Rb2AgPbBr5 (Cmc21) | ML-r²SCAN+rVV10 | predicted band gap: 2.83 eV
Er5TlCd6Te5Pt9 (Cm, #8) | ML-r²SCAN+rVV10 (remark: 4f levels left out) | predicted band gap: 0.00 eV
Am3Si2O (P-1) | ML-r²SCAN+rVV10 | predicted band gap: 0.00 eV
Sc4Au3Al (R-3m, #166) | ML-r²SCAN-L | predicted band gap: 0.00 eV
LaNiAl3 (I4mm, #107) | ML-r2SCAN | predicted band gap: 0.00 eV
Cs2Cu3O4 (C2/m, #12) | ML-r²SCAN+U | predicted band gap: 1.02 eV
Rb2Mg3GeAs4 (C222, #21) | ML-r²SCAN+rVV10 | predicted band gap: 0.80 eV
SrNi2V2O8 (I41cd, #110) | ML-r²SCAN+U | predicted band gap: 3.23 eV
Li24La7YSe24 (Fmm2, #42) | ML-r2SCAN | predicted band gap: 2.41 eV
Ti2Mn3Cu3W5O26 (I-4m2, #119) | ML-r²SCAN+U | predicted band gap: 0.26 eV
Lu(BH4)3 (Fm-3c, #226) | ML-r²SCANh | predicted band gap: 5.97 eV
C14H16Hf2O5S (P-1, #2) | ML-r²SCAN+rVV10 | predicted band gap: 3.36 eV
BaPbLa2Ga2O8 (P21, #4) | ML-r2SCAN | predicted band gap: 3.98 eV
Li3Zn2Be2Ga3Se10 (P21, #4) | ML-r2SCAN | predicted band gap: 2.66 eV
TeP2SeS (R3) | ML-r²SCAN+rVV10 | predicted band gap: 1.19 eV
K2ZrTe3O12 (Cm) | ML-r2SCAN | predicted band gap: 2.25 eV
C14H19ScNO2S2 (P-1, #2) | ML-r²SCAN+rVV10 | predicted band gap: 2.55 eV
Fe2BeSi (Fm-3m, #225) | ML-r2SCAN | predicted band gap: 0.00 eV
Mg5Sb4 (Cmce, #64) | ML-r2SCAN | predicted band gap: 0.06 eV
Sb2Ir3Ru4RhW2 (P63/mmc) | ML-r2SCAN | predicted band gap: 0.00 eV
Rh8Au2Ga (C2/m, #12) | ML-r2SCAN | predicted band gap: 0.00 eV
Sr3Ag4Sn2Sb4Rh4 (Immm, #71) | ML-r2SCAN | predicted band gap: 0.00 eV
Li2CuSiS4 (C2/c) | ML-r2SCAN | predicted band gap: 0.00 eV
C11H11N3O (P21, #4) | ML-r²SCAN+rVV10 | predicted band gap: 3.08 eV